Properties predicted by machine learning for known or invented materials

We ran ML-r²SCAN+rVV10, quasi-harmonic to first order on ZnGa₂GeN₄ (space group Pmn2₁) and found that its mean linear thermal expansion at 300 K by r2SCAN is 4.1 10⁻⁶/K. We ran ML-r²SCAN+rVV10, quasi-harmonic to first order on CdBeTe₂ (space group Pna2₁) and found that its mean linear thermal expansion at 300 K by r2SCAN is 8.2 10⁻⁶/K. We ran ML-r²SCAN, quasi-harmonic to first order on YMoN₂ (space group Pnma) and found that its mean linear thermal expansion at 300 K by r2SCAN is 6.1 10⁻⁶/K. When Li2MgF4 (space group Fd-3m) is calculated with ML-r²SCAN+rVV10, quasi-harmonic to first order, the mean linear thermal expansion at 300 K by r2SCAN is 24.0 10⁻⁶/K. When SbInO₃ (space group P3̄) is calculated with ML-r2SCAN, the mean linear thermal expansion at 300 K is 9.2 ppm/K. When Hf₈Ti₇Fe₁₇Ge₁₄S₇ (space group R3m) is calculated with ML-r2SCAN, the mean linear thermal expansion at 300 K is 8.3 ppm/K. When Lu₅Co₆Ni₅ (space group Pmm2) is calculated with ML-r²SCAN, quasi-harmonic to first order, the mean linear thermal expansion at 300 K by r2SCAN is 11.7 10⁻⁶/K. When LiPa₃O₈ (space group P2₁/c) is calculated with ML-r²SCAN, quasi-harmonic to first order, the mean linear thermal expansion at 300 K by r2SCAN is 10.1 10⁻⁶/K. We ran ML-r2SCAN on Cu5Ge3 (space group I4/mcm) and found that its mean linear thermal expansion at 300 K is 20.8 ppm/K. When Ba₂Zr₇O₁₆ (space group R3̄) is calculated with ML-r2SCAN, the mean linear thermal expansion at 300 K is 7.4 ppm/K. We ran ML-r²SCAN, quasi-harmonic to first order on CaFePtSi₂ (space group I4̄m2) and found that its mean linear thermal expansion at 300 K by r2SCAN is 10.2 10⁻⁶/K. When Tb2Co2SnPt15 (space group Amm2) is calculated with ML-r²SCAN, quasi-harmonic to first order, the mean linear thermal expansion at 300 K by r2SCAN is 9.7 10⁻⁶/K.